Estimated by a model fitted to DFT

| Formula | Theory | Remark | Work of separation [J/m²] |
|---|---|---|---|
| PrHg(110) grown on hexagonal MoTe2(0001) | estimated r²SCAN+rVV10 | this method failed a lab check: work of separation | 0.94 |
| Ta2GaC(0001) grown on V2Se9(110) | estimated r²SCAN+rVV10 | this method failed a lab check: work of separation | 3.2 |
| I4/mmm PbF4(001) on Pm-3m UO3(100) | estimated r²SCAN+rVV10 | - | 0.61 |
| BAsO4(100) grown on RbCaF3(100) | estimated r²SCAN+rVV10 | - | 0.36 |